At the ML-r²SCAN+rVV10 level, amorphous Sb15Ge5Te57S23 (remark: a learned potential made the glass) shows a mass density of 5.13 g/cm3.

At the ML-r²SCAN+rVV10 level, NdSeCl (P4/nmm, no. 129) shows a mh* of 0.64 mₑ.

At the ML-r²SCAN+rVV10 level, a-SnO₂-In₂O₃ (molar ratio 90.1:9.9) (remark: a learned potential made the glass) shows a formation energy of -1.74 eV/atom.

According to ML-r²SCAN+rVV10 with HSE06 band edges, interstitial Cu in MoO(P2O7) (C2/m) (in the growth that favours it most) (remark: further charges may be stable) has a defect formation energy with EF halfway between the VBM and CBM of -0.49 eV.

According to ML-DFT (r2SCAN), Fe₆₆Cu₁₇Ni₁₇ metallic glass (at.%) (remark: a learned potential made the glass) has a formation energy of 0.12 eV/atom.

According to ML-r²SCAN+rVV10, Gd₂NaPS₂ (P3̄m1, no. 164) has an estimated band-gap energy of 0.82 eV.

According to ML-DFT (r2SCAN), a (100)-oriented Y₂CdO₄ surface (Fd3̄m, no. 227) (from the bulk band edges) has an ionization potential (IP) of 5.46 eV.

According to ML-r²SCAN+rVV10, MoSn₂O₄ (P2₁/c, no. 14) has a ΔEf of -1.70 eV/atom.

According to ML-r²SCAN with HSE06 band edges, the PtB₂/Si(110) interface (remark: this method failed a lab check) has a φBn of 0.64 eV.

According to ML-r²SCAN+rVV10, the (0001) surface of In2SnI2 (R-3m) has a specific surface energy of 0.12 J m-2.

According to ML-r²SCAN with HSE06 band edges, As vacancy in BeSnAs2 (I-42d) (remark: further charges may be stable) has a charge-state transition level (0/-) referenced to the VBM of 0.70 eV.

At the ML-r²SCAN on a learned potential's paths level, Cs migration by the vacancy mechanism in CsTeO2(NO3)3 (C2/c) (charge: 1, path: the easiest) shows a diffusion barrier of 0.76 eV.

At the ML-r²SCAN+rVV10 with HSE06 band edges level, ZnSiO₃(110) (C2/c) deposited on LaOH(0001) (R3̄m) shows a VBO (ZnSiO₃ − LaOH) of -2.01 eV.

According to ML-DFT (r2SCAN), Sc₂Te₂S (P2₁, no. 4) has an isotropic average of the lattice thermal conductivity tensor at room temperature without isotopic disorder (phonon Boltzmann equation, r2SCAN meta-GGA) of 2.51 W m-1 K-1.

According to ML-r²SCAN+rVV10 with HSE06 band edges, the Ru(0001)/orthorhombic perovskite-structured CaTiO₃(001) interface has a φBn of 0.29 eV.

At the ML-DFT (r2SCAN) level, the NiAs₂/GaP(110) interface shows an areal energy density of the interface of 0.97 J m-2.

At the ML-DFT (r2SCAN) level, amorphous Si68W24B8 oxide (remark: a learned potential made the glass) shows a static k value of 4.97.

According to an ML model of a dielectric-dependent hybrid + SOC, the β-Al₀.₂₅In₀.₅Ga₁.₂₅O₃–β-Ga₁.₇₅In₀.₂₅O₃ heterointerface, pseudomorphic on β-Al₀.₅In₀.₅GaO₃(010) (remark: this method failed a lab check) has a VBO (β-Al₀.₂₅In₀.₅Ga₁.₂₅O₃ − β-In₀.₂₅Ga₁.₇₅O₃) of 0.13 eV.

At the ML-DFT (r2SCAN) level, amorphous Sb58Al32Sc10 oxynitride with 23% N (remark: a learned potential made the glass) shows an estimated electronic gap counting tail states of 2.30 eV.

At the ML-r²SCAN+rVV10 with HSE06 band edges level, BiOI(001) (P4/nmm) deposited on GdAlO₃(110) (Pnma), fit 2 (remark: 4f levels left out) shows a VBO (BiOI − GdAlO₃) of 0.33 eV.

At the ML-r²SCAN and r²SCAN+rVV10 level, Al₃PSe₃ (R3m, no. 160) shows a high-frequency dielectric constant ε∞ of 6.27.

At the ML-DFT (r2SCAN) level, Bi₃Pa₄Y₉Sr₂Se₃₀ (Pmmn, no. 59) shows a high-frequency dielectric constant ε∞ of 8.8.

According to ML-DFT (r2SCAN), the ErZn₁₂/InGaAs₂(001) interface has an areal energy density of the interface of 0.53 J m-2.

At the ML-DFT (r2SCAN) level, the (100) surface of Ga8Si3N12 (P42/m) (from the bulk band edges) shows an ionization potential (IP) of 6.02 eV.

According to ML-DFT (r2SCAN), CoV₃B₄ (Pmm2, no. 25) has a bulk elastic modulus of 290 GPa.

According to ML-DFT (r2SCAN), YMgAl4 (Immm) has a resistivity ρ at 300 K of 15.8 micro-ohm cm.

According to ML-DFT (r2SCAN), amorphous SiO₂/HfO₂ with a mixed-oxide dipole layer (75% Gd, 25% Sm) (remark: a learned potential made the glass; this method failed a lab check; the HfO2 is largely crystalline) has a ΔVt of -0.461 V.

At the ML-r²SCAN with HSE06 band edges level, the ScCo/Si(111) interface (remark: this method failed a lab check) shows a φBn of 0.20 eV.

At the ML-DFT (r2SCAN) level, SnCu₂SrTe₄ (I4̄2m, no. 121) shows a r2SCAN-calculated ε_inf of 11.4.

According to ML-DFT (r2SCAN), MoRh3 on 4H-SiC(0001) has an areal energy density of the interface of 0.22 J m-2.

According to ML-DFT (r2SCAN), a neutral Cu vacancy in Cu2Mg2O3 (P4/mmm) (Cu-rich) has a formation energy of 0.04 eV.

At the ML-HSE06 on a learned potential's paths level, oxygen vacancy hopping in Zn₂Si₃O₈ (P4₃32, no. 212) (ion charge: -2, path: the easiest) shows a diffusion barrier of 1.10 eV.